As2O15Sb3Ta in Pmm2, no. 25
functional: ML-r2SCAN meta-GGA
ΔEf: -1.65 eV/atom